Estimates only: a machine-learned model predicted what each named method would give, and no value below is a calculation or measurement. Some random noise has been added.

For a pair made of a vacancy on the As sublattice and a Cl interstitial defect in zinc-blende AlAs (#216), we find the ML-predicted HSE complex binding energy (positive = bound) for neutral defects to be about 5.5 eV.
According to ML-predicted HSE, the neutral-pair binding energy (positive when the pair is more stable than its separate neutral parts) for Pt on the Mo sublattice directly beside the Mo vacancy in 1L-MoS2 equals about 0.8 eV.
What does ML-predicted HSE give for the binding energy (positive if they attract) (between neutral defects) of S replacing Sb paired with Nb replacing Ga in zinc-blende GaSb (F-43m, no. 216)? 1.34 eV.
Next is Ca_In-Ni_i in bixbyite In2O3 (Ia-3), where ML-predicted HSE puts the E_b (neutral pair from neutral constituents, energy released on pairing) at 3.01 eV.
In this work, the E_b (energy released on pairing) for neutral pair from neutral constituents for a vacancy of Te next to Cu on Cd's site in zinc-blende CdTe (F-43m) at the ML-predicted HSE level is 1.67 eV.
[ML-predicted HSE] The E_bind (energy cost of separating the pair) for neutral defects for Mo on Cu's site next to Te on O's site in Cu2O (Pn-3m) is 0.50 eV.
Property: binding energy of the complex (energy cost of separating the pair) for neutral defects; system: a germanium-for-titanium substitution next to a ruthenium interstitial in rutile titanium dioxide (#136); ML-predicted HSE value: 0.6 eV.
Next is As on O's site next to interstitial Hf in rhombohedral LaAlO3 (R-3c), where ML-predicted HSE puts the binding energy of the complex for neutral pair from neutral constituents (positive = bound) at about 5.5 eV.
[ML-predicted HSE] The Eb for neutral defects (isolated defects minus complex) for Cu on Ti's site next to interstitial Au in tetragonal SrTiO3 (I4/mcm) is about 2.05 eV.
In the ML-predicted HSE description of As on O's site next to Br on O's site in alpha-quartz GeO2 (P3121), the binding energy of the complex for neutral pair from neutral constituents (positive if bound) is 2.93 eV.
With ML-predicted HSE, the complex binding energy (positive if bound) for neutral pair from neutral constituents for La on Ce's site next to interstitial W in ceria (CeO2) (Fm-3m) is about 0.57 eV.
Within the ML-predicted HSE approximation, the binding energy (positive if they attract) (between neutral defects) for Mn on Zn's site next to interstitial S in wurtzite ZnO (P63mc) takes the value 2.44 eV.
As for Br at a site normally held by S adjacent to an added Li atom on top of the layer in 1L-MoS2 (remark: all defects neutral), the defect-pair binding energy with ML-predicted HSE comes out at 0.9 eV.
Within the ML-predicted HSE approximation, the binding energy (positive if they attract) (between neutral defects) for a barium-for-tin substitution neighboring platinum in an interstitial position (Ba(Sn)–Ptᵢ) in cassiterite (SnO₂) takes the value 4.9 eV.
For reference, the ML-predicted HSE association energy (neutral defects, isolated defects minus complex) for a pair made of a molybdenum dopant on a gallium site and an aluminum dopant on a gallium site in zinc blende GaAs (F$\bar{4}$3m) is 0.0 eV.
Modelling the C–S complex (C_i–S_O) in bixbyite indium(III) oxide with ML-predicted HSE, one finds that the pairing energy (energy released on pairing) for neutral pair from neutral constituents is about -0.1 eV.
